Learned estimates of DFT results for materials that may not exist (not simulated directly)

Si₃₁.₉Ca₄.₄O₅₄.₈N₈.₉ glass by ML-r2SCAN+rVV10 (remark: a learned potential made the glass) → modulus of elasticity in tension 84 GPa
Sn-Ge-Ca-In-O glass (cation ratio Sn:Ge:Ca:In = 67:13:11:9) by ML-r2SCAN+rVV10 (remark: a learned potential made the glass) → modulus of elasticity in tension 111 GPa
amorphous Si62Hf38 oxynitride with 10% N by ML-r2SCAN+rVV10 (remark: a learned potential made the glass) → modulus of elasticity in tension 96 GPa
Te-Sb-Al glass (24 at.% Sb and 11 at.% Al, balance Te) by ML-r2SCAN+rVV10 (remark: a learned potential made the glass) → modulus of elasticity in tension 21.3 GPa